Estimated by a model fitted to DFT

hexagonal La2O3, complex of As replacing an O atom and an extra, interstitial Co atom; ML-HSE06 (remark: shallow levels aren't counted); transition level above valence band (+1/0) 2.74 eV
β-Ga2O3, Cu interstitial beside interstitial Co; surrogate HSE06 (remark: shallow levels aren't counted); E(+3/+2) − E_VBM 2.1 eV
bixbyite In2O3, As in place of one In atom next to S at an O site; ML-predicted HSE06 (remark: shallow levels aren't counted); energy of the +4/+2 transition above the valence band top 0.97 eV
wurtzite GaN [P63mc], Ge on the Ga sublattice in the first coordination shell of Cl substituting for N; estimated HSE06 (remark: shallow levels aren't counted); position of the +3/+1 level above the VBM 2.09 eV